crystal	functional	remark	work of adhesion [J m-2]
bilayer NbZrTe4	ML-r2SCAN+rVV10	this method failed a lab check	0.365
PtBr₂ homobilayer	ML-r2SCAN+rVV10	this method failed a lab check	0.270
HgTe₂Br homobilayer	ML-r2SCAN+rVV10	this method failed a lab check	0.352
In₂Te₅ homobilayer	ML-r2SCAN+rVV10	this method failed a lab check	0.283